compound; symmetry; system; theory; energy separation between the deepest defect level and the nearest band edge [eV]
monoclinic SrSiO3; P21/c, monoclinic; H interstitial; ML-r2SCAN, against HSE06's band edges; 2.06
Sc3IrO6; R-3; interstitial Au; ML-r2SCAN, against HSE06's band edges; 1.46